## CuZn(110) on SiO2(001) (α-cristobalite structure)
ML-r²SCAN+rVV10 with HSE06 band edges results
electron barrier: 3.36 eV